Surrogate-model predictions for materials that may not exist:

Calculations on CdAl2SiAs4 in I-4 with ML-r²SCAN+rVV10 and r²SCAN yield an electron polaron mass of 0.28 m_e.
With ML-r2SCAN, we obtain for AlAsO₃ in Pnma an electron polaron mass of 1.3 m_e.